Estimates, from a fitted model

Columns: ML-estimated refractive index n; ML-estimated atomic volume [Å³]; ML-estimated bulk modulus [GPa]; ML-estimated thermal conductivity [W/(m K)]; ML-estimated band gap [electron volts]
Cs$_2$Ge$_2$O$_5$: 1.6 20.0 33.8 1.68 5.13
Rb$_2$PtBr$_6$: 2.1 31.6 13.9 0.65 1.81
CoCl3: 2.1 21.5 23.1 1.89 2.27
N$_{1.84}$B$_{0.16}$H$_8$Cd$_2$S$_3$O$_{12}$: 1.6 10.35 31.5 0.98 5.58
CdHo$_{1.97}$La$_{0.03}$O$_4$: 2.0 14.64 138 2.99 4.07
KCo$_2$BO$_3$F$_2$: 1.6 13.25 52 2.98 3.76
RbGaSiO$_4$: 1.6 15.56 52 2.58 6.28
BeZn$_4$Te$_5$ [I$\bar{4}$, #82]: 2.7 26.8 54 5.7 2.57
CsHf1.12W0.88O6: 2.0 15.78 100 1.92 3.54
Ba$_3$CuN$_2$O: 2.5 22.0 54 1.20 0.86
NaSSiN: 2.0 16.17 61 5.4 4.38
RbNd(CO$_3$)$_2$: 1.7 13.87 55 1.36 5.76